Estimates, from a fitted model

Table. ML-estimated E_g [eV].
Ca0.25Ba0.75TiN2, 1.6
SmS2.4Se0.6, 1.8
Ag6PO5Br (F-43m), 2.1
CdNa2SiS4, 3.3
Ga3CsGeTe2Se, 1.4
Sb0.2C0.8H4, 5.5
Cs2PdBr4, 1.9
K2MnGeO4 (Pc), 3.3
Hg3SbS4Cl, 2.3
Cs2Ti0.12Pb0.88Br6, 1.9
Ba0.7Zn0.3TiSe3, 0.71
Fe2O15Pr3Sc5, 2.5
MnK2As2S6, 1.9
Ga2CuS0.7O2.8, 2.1
cadmium nitride (Cd3N2), 0.41
RhP3O9, 2.9